Machine-learning estimates, not calculations

crystal & space group & case & functional & binding energy E_b (isolated defects minus complex) for V_O^{0} + K_i^{+} → (V_O–K_i)^{+} [eV] \\
\hline
monoclinic HfO2 & P21/c & vacancy of O next to interstitial K & ML-predicted HSE06 & 0.66 \\